crystal, theory, remark, n-SBH [eV]
ML zirconium nitride chloride/antimony(01-12), ML-r²SCAN+rVV10 with HSE06 band edges, this method failed a lab check, 0.2
ML tin monoxide/arsenic(0001), ML-r²SCAN+rVV10 with HSE06 band edges, this method failed a lab check, 2.0
ML α-In2Se3 (tetrahedral indium down)/ruthenium(0001), ML-r²SCAN+rVV10 with HSE06 band edges, this method failed a lab check, 0.1
ML germanium selenide/tin(100), ML-r²SCAN+rVV10 with HSE06 band edges, this method failed a lab check, 0.9
ML tin disulfide/indium(101), ML-r²SCAN+rVV10 with HSE06 band edges, this method failed a lab check, 0.2
ML lead iodide/titanium carbide (100), ML-r²SCAN+rVV10 with HSE06 band edges, this method failed a lab check, 0.3
ML α-In2Se3 (tetrahedral indium down)/niobium disulfide, ML-r²SCAN+rVV10 with HSE06 band edges, this method failed a lab check, 1.4
monolayer Bi2Se3 on Au(111), ML-r²SCAN+rVV10 with HSE06 band edges, this method failed a lab check, -0.7
ML germanium selenide/titanium disulfide, ML-r²SCAN+rVV10 with HSE06 band edges, this method failed a lab check, 1.8
ML zirconium trisulfide/niobium disulfide, ML-r²SCAN+rVV10 with HSE06 band edges, this method failed a lab check, 1.5
ML bismuth oxychloride/tin(100), ML-r²SCAN+rVV10 with HSE06 band edges, this method failed a lab check, -0.2
ML MoSSe (Se side down)/zirconium silicon selenide, ML-r²SCAN+rVV10 with HSE06 band edges, this method failed a lab check, 1.3